Machine-learning estimates, not calculations

## theta-Al₂O₃ [C2/m], Al-site Fe paired with a Ni interstitial defect
estimated HSE results
remark: shallow levels aren't counted
transition level ε(+/0) measured down from the CBM: 3.33 eV

## magnesium oxide (MgO), O-site C paired with Mg-site Sc
ML-predicted HSE results
remark: shallow levels aren't counted
transition level ε(0/-) measured from the VBM: 3.74 eV

## monoclinic indium gallium zinc oxide (InGaZnO₄) [P2/m], O-site N paired with O-site S, ordered alloy
surrogate HSE results
Eb (> 0 is attractive) for Fermi level in the middle of the gap: 0.5 eV

## monoclinic O₂Zr [P2₁/c], Zr-site Ga paired with Zr-site In
ML-predicted HSE results
Eb (> 0 is attractive) for Ga_Zr⁻ + In_Zr⁻ -> (Ga_Zr–In_Zr)²⁻: -0.02 eV

## gallium nitride (GaN), Ga-site Zr paired with a Ga self-interstitial
surrogate HSE results
Eb (> 0 is attractive) for neutral pair from neutral constituents: 0.74 eV

## HfSiO4 [I41/amd], As migration by the interstitial mechanism, zircon-type, charge +5
estimated HSE results
migration barrier: 1.53 eV

## monoclinic HfO2 [P21/c], Ni on Hf's site next to a vacancy of O
ML-estimated HSE results
remark: shallow levels aren't counted
transition level ε(3-/4-) measured from the VBM: 5.47 eV

## zinc oxide (ZnO), Zn-site Ag paired with Zn-site Fe
estimated HSE results
Eb (> 0 is attractive) for Fermi level in the middle of the gap: 0.66 eV

## cubic calcium fluoride (CaF₂) [Fm3̄m], Geᵢ diffusion, fluorite-type, neutral charge state
ML-HSE results
migration barrier: 0.87 eV

## tetragonal SrTiO3 [I4/mcm], C on Sr's site next to Si on O's site
surrogate HSE results
Eb (> 0 is attractive) for C_Sr⁰ + Si_O⁻ -> (C_Sr–Si_O)⁻: 2.32 eV

## BN [F-43m], Ca on B's site next to interstitial H
ML-predicted HSE results
Eb (> 0 is attractive) for Ca_B⁰ + Hᵢ⁺ -> (Ca_B–Hᵢ)⁺: 1.91 eV

## cubic C [Fd3̄m], Ge-vacancy complex
ML-predicted HSE results
remark: shallow levels aren't counted
transition level ε(-/2-) measured from the VBM: 3.04 eV

## rutile O₂Sn, Sn-site Mo paired with a Sn-site vacancy
ML-estimated HSE results
Eb (> 0 is attractive) for Mo_Sn²⁺ + V_Sn⁻ -> (Mo_Sn–V_Sn)⁺: 2.57 eV

## Ge, substitutional Be dopant paired with a substitutional In dopant
ML-predicted HSE results
Eb (> 0 is attractive) for neutral pair from neutral constituents: 0.03 eV

## cubic titanium carbide (TiC) [Fm3̄m], diffusion of the Mg_Ti-V_Ti complex, rock-salt
estimated r²SCAN results
migration barrier: 4.89 eV

## 2H-S₂W [P6₃/mmc], S-site vacancy paired with a K interstitial defect
estimated HSE results
Eb (> 0 is attractive) for neutral pair from neutral constituents: 1.32 eV